Estimates for ideal, clean interfaces

1. GaBO<sub>3</sub> (10-11)/RuSi (100) junction: ML-r2SCAN+rVV10 work of separation (WoS) 1.42 J/m^2
2. CdZnTe<sub>2</sub> (001) [zincblende (100)]/Ca<sub>4</sub>Al<sub>6</sub>O<sub>13</sub> (100) junction: ML-r2SCAN+rVV10 work of separation (WoS) 0.78 J/m^2
3. Zr<sub>3</sub>Si (110)/LaRh<sub>2</sub> (100) junction: ML-r2SCAN+rVV10 work of separation (WoS) 3.85 J/m^2
4. Cmcm HfSi2(021) on Pm-3m ScPd3(110): ML-r2SCAN+rVV10 work of separation (WoS) 3.83 J/m^2
5. YIr<sub>2</sub> (110)/PbBr<sub>2</sub> (101) junction: ML-r2SCAN+rVV10 (remark: this method failed a lab check: work of separation) work of separation (WoS) 1.48 J/m^2
6. PdGe (111)/Ti<sub>2</sub>GaC (0001) junction: ML-r2SCAN+rVV10 work of separation (WoS) 4.05 J/m^2
7. F-43m ZnTe(110) on Fd-3m CoCr2O4(110): ML-r2SCAN+rVV10 work of separation (WoS) 1.13 J/m^2
8. YGe (010)/NbB (001) junction: ML-r2SCAN+rVV10 work of separation (WoS) 3.21 J/m^2
9. P63/mmc TaS2(0001) on P6/mmm FeSn(10-10): ML-r2SCAN+rVV10 work of separation (WoS) 1.09 J/m^2
10. Ti<sub>5</sub>Al<sub>2</sub>C<sub>3</sub> (0001)/Ta<sub>5</sub>N<sub>6</sub> (0001) junction: ML-r2SCAN+rVV10 work of separation (WoS) 2.66 J/m^2
11. Sr<sub>2</sub>In<sub>2</sub>O<sub>5</sub> (100)/rhombohedral GeTe (11-20) junction: ML-r2SCAN+rVV10 work of separation (WoS) 1.77 J/m^2
12. P6/mmm TiB2(10-12) on Fm-3m SrS(100): ML-r2SCAN+rVV10 (remark: this method failed a lab check: work of separation) work of separation (WoS) 1.42 J/m^2
13. V<sub>3</sub>S (100)/Zn<sub>2</sub>SnO<sub>4</sub> (100) [spinel (110)] junction: ML-r2SCAN+rVV10 (remark: this method failed a lab check: work of separation) work of separation (WoS) 2.84 J/m^2
14. Pnma FeB(110) on I-42d AgGaSe2(101): ML-r2SCAN+rVV10 (remark: this method failed a lab check: work of separation) work of separation (WoS) 1.39 J/m^2
15. YOF (0001)/Ag<sub>2</sub>ZnSiS<sub>4</sub> (010) junction: ML-r2SCAN+rVV10 work of separation (WoS) 0.49 J/m^2
16. Zr (0001) on a V-terminated SrVO<sub>3</sub> (001) substrate: ML-r2SCAN+rVV10 (remark: this method has passed no lab check, and failed one on pairs that react) interfacial cleavage energy 3.63 J/m^2
17. LaSn<sub>3</sub> (111)/V<sub>2</sub>AlC (0001) junction: ML-r2SCAN+rVV10 work of separation (WoS) 3.22 J/m^2
18. NiSi<sub>2</sub> (110)/YCu<sub>5</sub> (10-10) junction: ML-r2SCAN+rVV10 work of separation (WoS) 2.75 J/m^2
19. ScGe<sub>2</sub> (010)/Ti<sub>3</sub>SiC<sub>2</sub> (0001) junction: ML-r2SCAN+rVV10 work of separation (WoS) 4.74 J/m^2
20. LaMg<sub>3</sub> (100)/NbRu (110) junction: ML-r2SCAN+rVV10 work of separation (WoS) 2.62 J/m^2
21. Cu<sub>2</sub>CdSiTe<sub>4</sub> (103)/Li<sub>2</sub>PdO<sub>2</sub> (001) junction: ML-r2SCAN+rVV10 work of separation (WoS) 0.42 J/m^2
22. Nb<sub>2</sub>GaC (0001)/ZnO (10-10) junction: ML-r2SCAN+rVV10 (remark: this method failed a lab check: work of separation) work of separation (WoS) 3.22 J/m^2
23. Fm-3m KCl(100) on Pa-3 MgSe2(100): ML-r2SCAN+rVV10 work of separation (WoS) 0.33 J/m^2
24. Li (110)/SrSi<sub>6</sub>N<sub>8</sub> (110) junction: ML-r2SCAN+rVV10 (remark: this method failed a lab check: work of separation) work of separation (WoS) 2.8 J/m^2